Machine-learning estimates for materials that may not exist (not calculations):

At the ML-r²SCAN level, Al₂Ca₃ (P321) shows an ε1 at 633 nm of -9.
At the ML-r²SCAN level, Sc2Pt2Al (P4/mbm) shows an ε1 at 633 nm of -6.
According to ML-r²SCAN, Cr4SPd (P4/mcc) has an ε1 at 633 nm of 3.
According to ML-r²SCAN, AlRh₃La₂Si₄ (P4̄m2) has an ε1 at 633 nm of -1.
At the ML-r²SCAN level, RuMn₂Br (R3m) shows an ε1 at 633 nm of 7.
At the ML-r²SCAN level, AgSrBaGe (F4̄3m) shows an ε1 at 633 nm of 4.
At the ML-r²SCAN level, Y₆SbGe₃S₂ (C2/m) shows an ε1 at 633 nm of 5.
At the ML-r²SCAN level, Ni₄MgP₂ (I4/mcm) shows an ε1 at 633 nm of -3.